{"compound": "Ir(001) on WC-ended W2C(110) (ζ-Fe2N structure)", "method": "ML-r2SCAN+rVV10", "remark": "this method failed a lab check", "work of separation [J m-2]": 5.40}
{"compound": "NaCl(001) (rock salt structure) covered by Al3Sc(111)", "method": "ML-r2SCAN+rVV10", "remark": "this method failed a lab check", "work of separation [J m-2]": 0.30}
{"compound": "Mo5Si3(101) (W5Si3 structure) covered by Zn(0001)", "method": "ML-r2SCAN+rVV10", "remark": "this method failed a lab check", "work of separation [J m-2]": 2.54}
{"compound": "AlPO4(10−12) (berlinite structure) covered by Au(001)", "method": "ML-r2SCAN+rVV10", "remark": "this method failed a lab check", "work of separation [J m-2]": 0.43}
{"compound": "Li(110) on MgSiN2(010) (β-NaFeO2 structure)", "method": "ML-r2SCAN+rVV10", "remark": "this method failed a lab check", "work of separation [J m-2]": 1.57}
{"compound": "VSi-terminated V3Si(001) (A15 structure) covered by Ni(111)", "method": "ML-r2SCAN+rVV10", "remark": "this method failed a lab check", "work of separation [J m-2]": 4.65}
{"compound": "CaCO3(10−14) (calcite structure) covered by Zn(0001)", "method": "ML-r2SCAN+rVV10", "remark": "this method failed a lab check", "work of separation [J m-2]": 0.44}
{"compound": "Ti-terminated Ti5Si3(0001) (Mn5Si3 structure) covered by Ta(110)", "method": "ML-r2SCAN+rVV10", "remark": "this method failed a lab check", "work of separation [J m-2]": 3.88}
{"compound": "LiYF4(112) (scheelite structure) covered by Ga(010)", "method": "ML-r2SCAN+rVV10", "remark": "this method failed a lab check", "work of separation [J m-2]": 0.32}
{"compound": "Mo(110) on TaSi2(0001) (C40 structure)", "method": "ML-r2SCAN+rVV10", "remark": "this method failed a lab check", "work of separation [J m-2]": 5.16}
{"compound": "Cu3Au(111) on TiO2(001) (brookite structure)", "method": "ML-r2SCAN+rVV10", "remark": "this method failed a lab check", "work of separation [J m-2]": 0.90}
{"compound": "N-terminated Ti3AlN(001) (antiperovskite structure) covered by TiAl(101)", "method": "ML-r2SCAN+rVV10", "remark": "this method failed a lab check", "work of separation [J m-2]": 3.00}